Rough figures, taken from calculations and perturbed at random.

The predicted segregation energy normalised per defect for a (10-11) grain boundary in Ru with C in hole 1 and C in hole 3, using approximate HSE06 (VASP, on a learned potential's structure, coarse mesh), is about -0.66 eV.
Turning to orthorhombic GdAlO3(001)/cubic LiCl(100), the approximate r²SCAN+rVV10 work of interfacial separation amounts to 1.3 J m⁻².
With exchange and correlation described by approximate r²SCAN with HSE06 band edges, the hole injection barrier for a PtSi/InP(110) Schottky contact (remark: this method failed a lab check: a barrier's change between two contacts on one III–V crystal; this method failed a lab check: a barrier's change between two nitrides or other such compounds on Si or Ge) is 1.1 eV.
The approximate r²SCAN+rVV10 with HSE06 band edges value of the valence band offset ΔEv (positive if lower in LaOCl) for monolayer LaOCl stacked on monolayer HfNCl (remark: this method failed a lab check: barrier for holes) is 0.59 eV.
The predicted valence band offset ΔEv (positive if lower in MoSSe) for monolayer MoSSe stacked on monolayer GaGeTe (remark: this method failed a lab check: barrier for holes), using approximate r²SCAN+rVV10 with HSE06 band edges, is about -0.4 eV.
Checked the approximate HSE06+SOC electron barrier height shift for substitutional C on Si site 3 (1 Ti and 4 Si neighbors) in layer 2 of the a-Ti0.62Si0.38/Si interface (sample 1) and got about 0.1 eV.
In this work, the energy on the substitutional site in the fourth atomic layer of Ge relative to the main interface site for In in place of Ge at the interface of GaAs on Ge(110) (1.46×10¹⁴ per cm²) at the approximate r²SCAN level is about 0.24 eV.
For the upper bound for the barrier height of long-range 3-D migration for Ca diffusing interstitially in wurtzite AlN (P6_3mc, no. 186, 2+ charge state), the approximate r²SCAN value is 2.6 eV.
Approximate r²SCAN predicts the E(+/-) - E_VBM for a Si–vacancy defect pair (Si_Y–Va_O) in bixbyite Y2O3 to be about 4.07 eV.
For reference, the approximate r²SCAN E_mig along [0 1 1] for vacancy-assisted diffusion of substitutional Ag on Ti sites in C54 TiSi2 (Fddd, no. 70) is about 4.52 eV.
Next is the N self-interstitial (N_i) in wurtzite AlN (P6_3mc, no. 186), where approximate HSE06 puts the E(2+/+) - E_VBM at 0.28 eV.
Result for Ta on Zr's site next to a vacancy of O in monoclinic ZrO2 (P21/c), approximate r²SCAN level, lowest energy found relative to the nearest-neighbour configuration for defects 3.96 Å apart in charge state +3: 0.21 eV.
Approximate r²SCAN puts the E_seg (from bulk Si) for Li in an interfacial interstitial site of the Si0.75Ge0.25/Si(110) heterostructure (2D concentration of 0.6×10¹⁴ atoms per cm²) (remark: the alloy is an ordered stand-in) at about -0.08 eV.
The approximate r²SCAN data give the migration energy (Em) for three-dimensional transport for Si diffusing interstitially in diamond-cubic C (Fd-3m, no. 227, neutral charge state, unpaired electrons: 2) (remark: If the spin changes on the way, to 0 unpaired electrons, the barrier in r2SCAN could be as low as 4.75 eV; If the spin changes on the way, to 0 unpaired electrons, the barrier in HSE06 could be as low as 4.83 eV, or lower if opposite spins part) as about 6.3 eV.
